Rough figures, taken from calculations and perturbed at random

Within approximate HSE06, nitrogen in place of one carbon atom in diamond is found to have a thermodynamic 0/-1 level above the valence band of 4.23 eV.
A complex of Hf on the Al sublattice and a single S atom replacing N at nearest-neighbour separation in wurtzite AlN was studied in approximate HSE06 (remark: at or just beyond a band edge in HSE06), where its thermodynamic charge transition level (0/-1) from the valence band equals 5.59 eV.
Within approximate HSE06, La on the Hf sublattice adjacent to Nb at a site normally held by Hf in monoclinic HfO2 is found to have a transition level above valence band (+1/0) of 0.65 eV.
An empty Te lattice site immediately neighbouring As substituting for Te in zinc-blende CdTe was studied in approximate HSE06 (remark: the host may rearrange around As_Te–v_Te(-1)), where its E(+1/-1) − E_VBM equals 1.29 eV.
As on Si's site next to As on Si's site in α-quartz SiO2 (P3221) was studied in approximate HSE06 (remark: the host may rearrange around As_Si–As_Si(0); the host may rearrange around As_Si–As_Si(-2)), where its 0/-2 level, VBM-referenced equals 4.91 eV.
Within approximate HSE06, substitutional N on the O sublattice paired with N replacing an O atom in sapphire (Al2O3) is found to have a -1/-2 level relative to the VBM of 4.33 eV.
N on O's site next to a vacancy of O in m-ZrO2 was studied in approximate HSE06, where its (+4/+1) level measured from the valence band maximum equals 1.43 eV.
A single H interstitial immediately neighbouring Y at a site normally held by Ge in quartz-type GeO2 was studied in approximate HSE06 (remark: the host may rearrange around Y_Ge–H_i(-2); at or just beyond a band edge in HSE06), where its transition level above valence band (0/-2) equals 5.56 eV.